Rough figures, taken from calculations and perturbed at random

approximate HSE06 gives the Va_Hf–Li_i pair in m-HfO2 (remark: the atom fills the vacancy) a (3-/-) level relative to the valence band maximum of 1.96 eV.
approximate HSE06 predicts that the C_O–H_i pair in monoclinic Ga2O3 has a (-/+) level relative to the valence band maximum of 2.52 eV.
approximate HSE06 gives the N_C–O_C pair in 4H-SiC in P63mc, No. 186 a (+/2+) level relative to the valence band maximum of 1.87 eV.